Surrogate-model predictions

At the ML-estimated r2SCAN+rVV10 level, P-31c Ti3O (10-10)/Fm-3m GdSb (100) shows a work of interfacial separation of 2.63 J m-2. At the ML-estimated r2SCAN+rVV10 level, P6_3/mmc AuSn (10-11)/Fm-3m SrCl2 (110) (remark: this method failed a lab check: work of separation) shows a work of interfacial separation of 0.45 J m-2. According to ML-estimated r2SCAN+rVV10, Fm-3m BaO (100)/P-4m2 AlGaAs2 (100) [zincblende (110)] has a work of interfacial separation of 0.99 J m-2. At the ML-estimated r2SCAN+rVV10 level, Cmc2_1 ZrGeTe4 (010)/P6_3/mmc K3Bi (0001) shows a work of interfacial separation of 0.53 J m-2. According to ML-estimated r2SCAN+rVV10, the Sb (0001)/ZrC (110) interface (remark: this method has passed no lab check, and failed one on pairs that react) has a work of separation (WoS) of 1.81 J m-2. According to ML-estimated r2SCAN+rVV10, Pm-3n Mo3Si (100)/Fm-3m TaN (100) has a work of interfacial separation of 3.31 J m-2. According to ML-estimated r2SCAN+rVV10, Fd-3m NdPt2 (100)/P4/nmm LiOH (001) (remark: this method failed a lab check: work of separation) has a work of interfacial separation of 0.91 J m-2.